Estimates, from a fitted model

Columns: ML-estimated Youngs modulus [GPa]; ML-estimated Debye temperature [K]
SmIr3, 149, 185
MgSiMo, 185, 429
Zr<sub>0.95</sub>Y<sub>0.05</sub>O<sub>1.926</sub>, 225, 563
GeO, 74, 380
Sr<sub>2</sub>PrVO<sub>6</sub>, 112, 377
Fe<sub>3.61</sub>Ge<sub>0.39</sub>N<sub>0.95</sub>, 189, 398
Ba3Ir(CB)3, 87, 277
OsNi<sub>2</sub>, 349, 440